Learned estimates of DFT results for materials that may not exist:

At the ML-r²SCAN+U level, cubic MoO6TaZr2 (space group Fm-3m) shows a refractive index at 589 nm of 2.82.